Properties predicted by machine learning for real and hypothetical materials (not simulated directly).

Calculations on Ti(0001) on a V-terminated V2AlC(0001) (211 MAX type) substrate with ML-r²SCAN+rVV10 (remark: this method failed a lab check) yield an interfacial work of separation of 4.88 J/m^2.
Calculations on KSr2Cd2N3 (space group Pnma) with ML-HSE06 yield a predicted band gap Eg of 1.03 eV.